Machine-learning estimates for real and hypothetical materials (not first-principles results):

1. Al₂O₃-HfO₂-ZrO₂-La₂O₃ glass (20.2 mol% HfO₂, 11.8 mol% ZrO₂ and 1.7 mol% La₂O₃, balance Al₂O₃): ML-r2SCAN+rVV10 (remark: a learned potential made the glass) formation energy -3.3 eV/atom
2. Fe₈₃B₁₃Al₄ glass: ML-r2SCAN (remark: a learned potential made the glass) formation energy 0.0 eV/atom
3. SiO₂-La₂O₃-Ta₂O₅ glass (19.2 mol% La₂O₃ and 17.8 mol% Ta₂O₅, balance SiO₂): ML-r2SCAN+rVV10 (remark: a learned potential made the glass) formation energy -3.2 eV/atom
4. amorphous As13Te44S43: ML-r2SCAN+rVV10 (remark: a learned potential made the glass) formation energy 0.1 eV/atom
5. Ga₅₃Zn₂₇B₂₀ glass: ML-r2SCAN (remark: a learned potential made the glass) formation energy 0.2 eV/atom
6. TiO₂-Ta₂O₅ glass (30.7 mol% Ta₂O₅, balance TiO₂): ML-r2SCAN+rVV10 (remark: a learned potential made the glass) formation energy -3.2 eV/atom
7. Te₀.₈₃Ti₀.₁₇O₂ glass: ML-r2SCAN+rVV10 (remark: a learned potential made the glass) formation energy -1.4 eV/atom
8. Si₄₇Zr₂₃Te₂₃Ga₇ glass: ML-r2SCAN+rVV10 (remark: a learned potential made the glass) formation energy -0.2 eV/atom
9. P₂O₅-doped ZrO₂ glass (9.9 mol% P₂O₅): ML-r2SCAN+rVV10 (remark: a learned potential made the glass) formation energy -3.4 eV/atom
10. amorphous Sb81Zn12Mg7 oxide: ML-r2SCAN+rVV10 (remark: a learned potential made the glass) formation energy -1.6 eV/atom
11. ZnO/GeO₂-doped In₂O₃ glass (10.9 mol% ZnO and 7.3 mol% GeO₂): ML-r2SCAN+rVV10 (remark: a learned potential made the glass) formation energy -1.8 eV/atom
12. amorphous P86Y14 oxide: ML-r2SCAN+rVV10 (remark: a learned potential made the glass) formation energy -2.5 eV/atom